Compound; Space group; Theory; Estimated E_gap [eV]
Zr5Se4; I4/m; ML-r2SCAN+D4; 0.00